ML-r²SCAN gives NiPb/a-Al₂O₃ (remark: a learned potential made the glass; this method failed a lab check) a metal gate effective work function of 4.15 eV. ML-r²SCAN gives Fe3Be on amorphous HfO2 with 2 O/nm² between them (remark: a learned potential made the glass; this method failed a lab check) a metal gate effective work function of 4.21 eV. ML-r²SCAN predicts that Cu3Ga on amorphous Al2O3 (remark: a learned potential made the glass; this method failed a lab check) has a metal gate effective work function of 4.10 eV. ML-r²SCAN predicts that Y3Lu on amorphous SiO2 (remark: a learned potential made the glass; this method failed a lab check) has a metal gate effective work function of 3.25 eV.